In place of calculations or measurements, all entries below give a machine-learned model's estimate of what the named method would yield. Some random noise has been added.

[surrogate r2SCAN] The interface segregation energy for Yb on Si(111) with an interstitial Ru atom at the interface (remark: an idealized interface) is -2.5 eV.
Within surrogate r2SCAN, the dopant segregation energy (positive if the dopant prefers the semiconductor interior to every interface site) for Sb at a site normally held by Si at the interface of ZrW2 on Si(111) (remark: an idealized interface) comes to -0.7 eV.
Method: surrogate r2SCAN; property: segregation energy per atom (most stable interface position minus a position inside the semiconductor); structure: an interface between Cr3Si and Si(001) containing Ge on a host lattice site (remark: an idealized interface); value: -0.1 eV.
For the interface segregation energy (referenced to the dopant inside the semiconductor, negative if the best interface site attracts it) of the WSi2 (MoSi2 type)/Si(001) heterointerface hosting Li at an interstitial site (remark: an idealized interface), surrogate r2SCAN yields -1.14 eV.
The table lists the surrogate r2SCAN segregation energy (final minus initial energy as the dopant leaves the semiconductor interior for the best interface site) for Bi occupying one Si site at the interface of ScRh3 on Si(110) (remark: an idealized interface) as about -1.45 eV.
Our surrogate r2SCAN estimate of the energy of segregation (dopant at the optimal interface site minus dopant in the semiconductor) for the Bi (arsenic type)/Ge(001) heterointerface hosting Sb occupying one Ge site (remark: an idealized interface) is -0.64 eV.
For reference, the surrogate r2SCAN segregation energy per atom (most stable interface position minus a position inside the semiconductor) for one W atom in an interstitial position at the buried interface of Sr (fcc)-covered Si(001) (remark: an idealized interface) is -1.8 eV.
With surrogate r2SCAN, the segregation energy for N on the Si sublattice at the SiGe(110) face beneath a layer of Ru2Si (Co2Si type) (remark: an idealized interface) is -0.83 eV.
The segregation energy (dopant energy at the best interface site minus that inside the semiconductor) obtained with surrogate r2SCAN for the S_Si substitutional defect at an interface site in the Ir/Si(110) stack (remark: an idealized interface) is -1.8 eV.
Using surrogate r2SCAN, we find that the interface segregation energy (referenced to the dopant inside the semiconductor, negative if the best interface site attracts it) for substitutional Te on the Ge site at the junction of Rh2Ge and Ge(111) (remark: an idealized interface) is -2.7 eV.
Next is interstitial Ag at the boundary between Si(111) and a film of Rh2Si (remark: an idealized interface), where surrogate r2SCAN puts the solute segregation energy (energy with the dopant at its preferred interface site less that with it in the semiconductor) at about -2.5 eV.
For In substituting for Si placed at the IrSi-on-SiGe(110) interface (remark: an idealized interface), the dopant segregation energy at the surrogate r2SCAN level of theory is -0.82 eV.
In the surrogate r2SCAN description of a single S atom replacing Si at the plane of contact between Ti5Sn3 and Si(111) (remark: an idealized interface), the dopant segregation energy (positive if the dopant prefers the semiconductor interior to every interface site) is -2.1 eV.
Surrogate r2SCAN dopant segregation energy (best interface site relative to the semiconductor interior, negative if the interface is preferred) for a single S interstitial in the interfacial region of TaN/Si(111) (remark: an idealized interface): -1.3 eV.
In the surrogate r2SCAN description of a single Cl interstitial at the Ge(001) face beneath a layer of Ni2Si (Co2Si type) (remark: an idealized interface), the interfacial segregation energy is -2.50 eV.
For interstitial Cl at the Hf3Si2/Ge(111) interface (remark: an idealized interface), the surrogate r2SCAN segregation energy (dopant energy at the best interface site minus that inside the semiconductor) is about -4.0 eV.
Going by surrogate r2SCAN, the energy of segregation (dopant at the optimal interface site minus dopant in the semiconductor) for an interstitial Mo atom at the amorphous HfSiO4/Si(001) interface (remark: an idealized interface; a learned potential made the glass) should be about 0.32 eV.
